Neural-network predictions for real and hypothetical materials.

## Ni3Ga7 (Im-3m)
ML-r²SCAN results
interband ε2 (3 eV): 19.7